Approximate values: calculated results with some random noise added.

Here the segregation energy per defect for a Σ5(310) grain boundary in tungsten with carbon segregated to interstitial site 1 is given by approximate r2SCAN (Ansatz, on a learned potential's structure, grain ang: 18, mesh ang: 24, relaxed ang: 12) as -2.38 eV.
What does approximate r2SCAN meta-GGA give for the segregation energy per defect of a (11-21) boundary between ruthenium grains with O inserted in cavity 1 and C in cavity 3? about -0.60 eV.
Property: segregation energy per defect; system: a Σ3(111) molybdenum grain boundary containing a compressed-site vacancy; approximate r2SCAN (VASP, on a learned potential's structure, cutoff ev: 450, mesh ang: 45, semicore: True) value: -3.43 eV.
We consider a Σ5(310) W grain boundary with B at interstitial sites 1 and 2, for which the approximate LDA (VASP, on a learned potential's structure) segregation energy per defect is about -2.83 eV.
